# Machine-learning estimates for materials that may not exist

formula & space group & system & theory & remark & result \\
\hline
triclinic ZnMgAs$_4$O$_8$ & P1 & - & ML-r²SCAN+rVV10 & - & formation energy -1.61 eV/atom \\
cubic PtAlSr$_2$O$_6$ & Fm$\bar{3}$m & (331) face & ML-r2SCAN & - & work function 5.35 eV \\
amorphous SiO$_2$/HfO$_2$ gate stack with 75% C–25% Al oxide dipole layer & - & - & ML-r2SCAN & a learned potential made the glass; this method failed a lab check; the HfO2 is largely crystalline & threshold shift -0.359 V \\
CaAl6(SeO4)4(OH)12 & R-3m & - & ML-r²SCAN+rVV10 & without LO-TO splitting & highest zone-center phonon frequency 3738 cm-1 \\
orthorhombic Ni$_3$Zn$_3$V$_{21}$GeO$_{41}$ & P2$_1$2$_1$2$_1$ & absolute temperature 300 K & ML-r²SCAN+U & - & isotopically pure lattice thermal conductivity 9.0 W/(m K) \\
a-Mg$_2$Ta$_2$O$_7$ on a Si substrate & - & - & ML-r²SCAN with hybrid band edges & a learned potential made the glass; this method failed a lab check & electron barrier 1.18 eV \\
hexagonal GaZnMg & P$\bar{6}$m2 & - & ML-r2SCAN & - & bulk modulus 64 GPa \\
HgIn2SiS6 & I-4m2 & - & ML-HSE06 & - & predicted band gap 2.36 eV \\